# Predictions of a model fitted to DFT

antiperovskite Sr3BiN (100) on a bcc tungsten (110) substrate / ML-r2SCAN+rVV10 (remark: this method failed a lab check) / work of interfacial separation: 2.2 J/m^2
monoclinic Bi2Se3O10 (100) on a cubic barium sulfide (100) substrate / ML-r2SCAN+rVV10 (remark: this method failed a lab check) / work of interfacial separation: 0.6 J/m^2
P63/mmc Mg(0001) on I4/m Ti5Se4(110) / ML-r2SCAN+rVV10 (remark: this method failed a lab check) / work of interfacial separation: 0.8 J/m^2
tetragonal zinc germanium phosphide (100) on a cubic zirconia (110) substrate / ML-r2SCAN+rVV10 (remark: this method failed a lab check) / work of interfacial separation: 1.0 J/m^2
orthorhombic Nb3B4 (001) on a fcc platinum (111) substrate / ML-r2SCAN+rVV10 (remark: this method failed a lab check) / work of interfacial separation: 5.3 J/m^2
cubic LaCd (111) on a cubic yttrium antimonide (100) substrate / ML-r2SCAN+rVV10 (remark: this method failed a lab check) / work of interfacial separation: 1.4 J/m^2
cubic nickel monoaluminide (111) on a rhombohedral Pt3Te4 (0001) substrate / ML-r2SCAN+rVV10 (remark: this method failed a lab check) / work of interfacial separation: 1.8 J/m^2
cubic HfRu (110) on a cubic gallium arsenide (100) substrate, lattice match 2 / ML-r2SCAN+rVV10 (remark: this method failed a lab check) / work of interfacial separation: 2.8 J/m^2